Properties predicted by machine learning for possibly hypothetical materials:

ML-DFT (r2SCAN) run on HfSi2 on InGaP2(110) finished: interface energy = 0.4 J m-2
ML-DFT (r2SCAN) run on Na/O-terminated diamond(100) interface finished: interface energy = -3.4 J m-2